Predictions of a model fitted to DFT for known or invented materials (not first-principles results)

Calculations on Au5Ni9TlSc2Y6 (space group No. 194) with ML-DFT (r2SCAN) yield a plasma frequency of 2.6 eV.